compound & symmetry & system & method & remark & result \\
\hline
F-43m ZnTe(111)B on I-4 ZnGa2S4(100) & - & - & ML-r²SCAN+rVV10 with HSE06 band edges & - & valence band lineup (ZnTe measured from ZnGa2S4) 1.7 eV \\
Na2Li3Nb5O15 & Cmm2 & - & ML-r2SCAN meta-GGA & - & incompressibility 129 GPa \\
yttrium cyanamide (Y2(CN2)3) & R-3c & N-site vacancy & ML-r²SCAN with HSE06 band edges & further charges may be stable & (0/+) donor level above the valence band 3.9 eV \\
LaNi2GeN & P4/nmm & (112)-oriented surface & ML-RPBE & - & CH3 adsorption energy using the revised PBE functional of Hammer, Hansen and Nørskov 0.5 eV \\
a-Ta0.7Y0.3O2.2–1L-WSe2 interface & - & - & ML-r²SCAN with hybrid band edges & a learned potential made the glass; this method failed a lab check & electron tunneling barrier 0.8 eV \\
AuGe & Pmma & Au_Ge + Ge_Au antisite pair, charge: 0 & ML-r2SCAN meta-GGA & - & antisite pair formation energy (nearby sites) 0.7 eV \\
ScSi(001) on a CuBSe2(110) substrate & - & - & ML-r²SCAN+rVV10 with HSE06 band edges & this method failed a lab check & n-type Schottky barrier height 1.3 eV \\
YSiSe3 & R-3 & Se-site Ga & ML-HSE06 hybrid DFT & further charges may be stable & (0/+) donor level above the valence band 1.5 eV \\
SnS2(0001)/AgGaSe2(101) interface & - & - & ML-r²SCAN+rVV10 with HSE06 band edges & - & valence band lineup (SnS2 measured from AgGaSe2) -1.5 eV \\
InGaP (18.75% In)/InGaP (31.25% In), coherently strained to (001)-oriented GaAs & - & - & ML-HSE06 with spin–orbit coupling & this method failed a lab check & conduction band lineup (In0.3125Ga0.6875P measured from In0.1875Ga0.8125P) 0.1 eV \\
Sr3SiO5(100) grown on LiF(100) & - & - & ML-r²SCAN+rVV10 & this method failed a lab check & W_sep 0.6 J/m^2 \\
Co on ZnO(0001) & - & - & ML-r2SCAN meta-GGA & - & interfacial energy 2.5 J/m^2 \\
RuAl(110) deposited on rock salt-structured TaN(110) & - & - & ML-r²SCAN+rVV10 & this method failed a lab check & W_sep 4.1 J/m^2 \\
BaSr2Be6As6 & C2/c & - & ML-r²SCANh & without LO-TO splitting & ω_max(Γ) 566 cm^-1 \\
Zr14Al6Co7Ge2 & Cc & - & ML-r2SCAN meta-GGA & - & incompressibility 128 GPa \\
Ba(110) deposited on PtCoO2(11−20) & - & - & ML-r²SCAN+rVV10 & this method failed a lab check & W_sep 2.9 J/m^2 \\